crystal & space group & case & method & work function [eV] \\
\hline
orthorhombic Ag12 Al3 Sc1 Y8 & Cmm2 & (001) slab & ML-DFT-r2SCAN & 3.61 \\
orthorhombic silver sulfide & P2₁2₁2₁ & (001) slab & ML-r2SCAN+rVV10 & 5.35 \\